These calculated values have been blurred a little, so none is exact

With approximate hybrid DFT (HSE06), we obtain for N on O's site next to Si on Hf's site in HfZrO4 in Pc (an ordered alloy) a (2+/-) thermodynamic transition level above the valence band edge of 2.32 eV. With approximate hybrid DFT (HSE06), we obtain for N on B's site next to N on B's site in h-BN in P63/mmc (remark: the host may rearrange around N_B–N_B(-1)) a (0/-) thermodynamic transition level above the valence band edge of 4.75 eV. Calculations on the Y$_{\mathrm{Al}}$-Ti$_{\mathrm{Al}}$ complex in sapphire (alumina) with approximate hybrid DFT (HSE06) yield a (0/-) thermodynamic transition level above the valence band edge of 5.85 eV. With approximate hybrid DFT (HSE06), we obtain for As on Ga's site next to Mg on Ga's site in zinc-blende GaAs in F-43m a (0/-) thermodynamic transition level above the valence band edge of 0.85 eV. With approximate hybrid DFT (HSE06), we obtain for the H$_{\mathrm{i}}$-Si$_{\mathrm{Al}}$ complex in rhombohedral perovskite lanthanum aluminate (remark: Si_Al–H_i(+2) is lower with its parts further apart) a (2+/0) thermodynamic transition level above the valence band edge of 4.15 eV. Calculations on the V$_{\mathrm{O}}$-Al$_{\mathrm{Si}}$ complex in tetragonal hafnium silicate (HfSiO$_4$) in I4$_1$/amd, no. 141 with approximate hybrid DFT (HSE06) yield a (-/2-) thermodynamic transition level above the valence band edge of 7.01 eV. With approximate hybrid DFT (HSE06), we obtain for the Ca$_{\mathrm{Al}}$-Be$_{\mathrm{Al}}$ complex in aluminum nitride (AlN) (remark: the host may rearrange around Be_Al–Ca_Al(+2); the host may rearrange around Be_Al–Ca_Al(+1)) a (2+/+) thermodynamic transition level above the valence band edge of -0.33 eV.